# A fitted model's guesses for possibly hypothetical materials (not simulated directly)

Calculations on amorphous Ge10Si12As3Se75 with ML-r2SCAN+D3 (remark: a learned potential made the glass) yield a formation energy per atom (ΔE_f) of -0.18 eV/atom. Calculations on a Nb₂O₅(001)/SrS₂(100) stack with ML-r2SCAN+rVV10 with HSE06 band edges yield a valence-band edge of Nb₂O₅ above that of SrS₂ of -3.55 eV.